# A fitted model's guesses for materials that may not exist (not first-principles results)

Task: estimate the ML-r2SCAN on a learned potential's paths result for Y migration by the interstitial mechanism in YIrAl11 [C2/m] (path: the easiest).
Answer: migration energy ΔEm 1.03 eV

Q: What does ML-r2SCAN+rVV10 on a learned potential's paths give for barium interstitial migration in Ba1 La3 S4 [P63/mmc] (path: the easiest)?
A: The migration energy ΔEm is 0.65 eV.